Rough figures, taken from calculations and perturbed at random

approximate HSE06 run on monoclinic HfO2, Al on Hf's site next to Ta on Hf's site finished: ε(0/-1) measured down from the conduction band edge = 1.26 eV